Estimated by a model fitted to DFT

At the estimated DFT-HSE06 level, the yttrium–sodium complex (Y(Hf)–Na(i)) in baddeleyite-type HfO2 shows a binding energy (positive if they attract) (between neutral defects) of 5.36 eV.